Surrogate-model predictions

Within surrogate r²SCAN+rVV10, a CuAu(110)/Pt<sub>3</sub>Si(10-1) stack is found to have a work of separation of 2.82 J/m².